These calculated values have been blurred a little, so none is exact

Crystal & Symmetry & System & Functional & Remark & Result \\
\hline
4H-SiC & P63mc & F on C's site next to Ti on Si's site & approximate HSE06 hybrid DFT & - & transition level above valence band (0/-1) 2.48 eV \\
monoclinic zirconium dioxide & - & complex formed by a germanium-on-zirconium substitution and a zirconium vacancy (GeZr–VZr) & approximate HSE06 hybrid DFT & Ge_Zr–v_Zr(-4) may not be converged; Ge_Zr–v_Zr(-6) may not be converged & transition level above valence band (-4/-6) 4.39 eV \\